# Values estimated by a neural network for real and hypothetical materials

[ML-r2SCAN] TiV2C3 (Immm): optical absorption per unit volume of a small spherical particle in water between 700 and 1350 nm = 7.43 μm²/μm³
[ML-r2SCAN] La₄ZnAl₃ (Pmm2): optical absorption per unit volume of a small spherical particle in water between 700 and 1350 nm = 5.02 μm²/μm³
[ML-r2SCAN] La₄NbAl₄Si₉ (P3̄m1): optical absorption per unit volume of a small spherical particle in water between 700 and 1350 nm = 5.24 μm²/μm³
[ML-r2SCAN] Y5Rh2Te2 (Cmce): optical absorption per unit volume of a small spherical particle in water between 700 and 1350 nm = 7.12 μm²/μm³
[ML-r2SCAN] HoAgGa (C2/m): optical absorption per unit volume of a small spherical particle in water between 700 and 1350 nm = 5.65 μm²/μm³
[ML-r2SCAN] Ca₇Ga₆Sn₆Pd₁₂Pt (P4̄): optical absorption per unit volume of a small spherical particle in water between 700 and 1350 nm = 4.61 μm²/μm³
[ML-r2SCAN] Tm₂InAgPdRh (P31m): optical absorption per unit volume of a small spherical particle in water between 700 and 1350 nm = 6.18 μm²/μm³
[ML-r2SCAN] BaIn₄Sn₂ (Cmmm): optical absorption per unit volume of a small spherical particle in water between 700 and 1350 nm = 2.99 μm²/μm³
[ML-r2SCAN] MnPd₁₂In₃ (P4/mmm): optical absorption per unit volume of a small spherical particle in water between 700 and 1350 nm = 4.99 μm²/μm³
[ML-r2SCAN] Y₄IrZn₃ (Pmm2): optical absorption per unit volume of a small spherical particle in water between 700 and 1350 nm = 5.59 μm²/μm³
[ML-r2SCAN] Mg₃AlZn₇Pd₃ (Fm3̄m): optical absorption per unit volume of a small spherical particle in water between 700 and 1350 nm = 3.56 μm²/μm³
[ML-r2SCAN] Sr₃Ga₂Au₃ (Cmcm): optical absorption per unit volume of a small spherical particle in water between 700 and 1350 nm = 6.36 μm²/μm³
[ML-r2SCAN+rVV10] Y₅Sn₂Sb₂ (Cmce): optical absorption per unit volume of a small spherical particle in water between 700 and 1350 nm = 5.69 μm²/μm³
[ML-r2SCAN] ordered Ba₀.₄Sr₀.₆InAg (P1): optical absorption per unit volume of a small spherical particle in water between 700 and 1350 nm = 5.82 μm²/μm³
[ML-r2SCAN] BaSrCu2Zn2 (P-3m1): optical absorption per unit volume of a small spherical particle in water between 700 and 1350 nm = 5.14 μm²/μm³
[ML-r2SCAN] VSi4Tc3Te2Mo6 (R3m): optical absorption per unit volume of a small spherical particle in water between 700 and 1350 nm = 3.20 μm²/μm³
[ML-r2SCAN] HfTaNb₃ (Cmcm): optical absorption per unit volume of a small spherical particle in water between 700 and 1350 nm = 3.23 μm²/μm³
[ML-r2SCAN] Tm₂Sc₂ReSi₇ (Cmcm): optical absorption per unit volume of a small spherical particle in water between 700 and 1350 nm = 4.82 μm²/μm³
[ML-r2SCAN] NbPt5Cu (P4/mmm): optical absorption per unit volume of a small spherical particle in water between 700 and 1350 nm = 3.63 μm²/μm³
[ML-r2SCAN] TaVGa₅Ni₄ (Fddd): optical absorption per unit volume of a small spherical particle in water between 700 and 1350 nm = 4.58 μm²/μm³
[ML-r2SCAN] Ti2Ir3Ga5 (Ibam): optical absorption per unit volume of a small spherical particle in water between 700 and 1350 nm = 4.43 μm²/μm³
[ML-r2SCAN] TiCuSn₄ (I4/mcm): optical absorption per unit volume of a small spherical particle in water between 700 and 1350 nm = 3.73 μm²/μm³
[ML-r2SCAN] VCr2Ni4Mo (P4/mmm): optical absorption per unit volume of a small spherical particle in water between 700 and 1350 nm = 3.25 μm²/μm³
[ML-r2SCAN] SrZn₃C₂ (C2/m): optical absorption per unit volume of a small spherical particle in water between 700 and 1350 nm = 6.84 μm²/μm³
[ML-r2SCAN] Ca₂CoZn₆ (P2): optical absorption per unit volume of a small spherical particle in water between 700 and 1350 nm = 3.80 μm²/μm³
[ML-r2SCAN] HfMoRu₂ (P4/mmm): optical absorption per unit volume of a small spherical particle in water between 700 and 1350 nm = 3.95 μm²/μm³
[ML-r2SCAN] FeAgPtZn₂ (P4mm): optical absorption per unit volume of a small spherical particle in water between 700 and 1350 nm = 3.98 μm²/μm³
[ML-r2SCAN] Ca₆In₅Ga (Immm): optical absorption per unit volume of a small spherical particle in water between 700 and 1350 nm = 5.41 μm²/μm³
[ML-r2SCAN] LaCu₄BP₂ (P4/nmm): optical absorption per unit volume of a small spherical particle in water between 700 and 1350 nm = 6.63 μm²/μm³
[ML-r2SCAN] Zr₄InN₂As (P2/c): optical absorption per unit volume of a small spherical particle in water between 700 and 1350 nm = 4.85 μm²/μm³
[ML-r2SCAN] YZnSn₃ (R3m): optical absorption per unit volume of a small spherical particle in water between 700 and 1350 nm = 3.29 μm²/μm³
[ML-r2SCAN] Y6Mg6AsPd5Au4 (Pnma): optical absorption per unit volume of a small spherical particle in water between 700 and 1350 nm = 5.44 μm²/μm³